# Machine-learning estimates for real and hypothetical materials

tetragonal LaPd$_4$Ag$_2$ (I4/mmm) was studied in ML-r2SCAN meta-GGA, where its Re(ε) at 633 nm equals -0.9.